At the ML model of a dielectric-dependent hybrid + spin-orbit coupling level, SrHf0.75Ti0.25O3/Ba0.5Sr0.5ZrO3 on BaSnO3(001) (remark: this method failed a lab check) shows a conduction band step from SrHf₀.₇₅Ti₀.₂₅O₃ to Ba₀.₅Sr₀.₅ZrO₃ of 0.60 eV.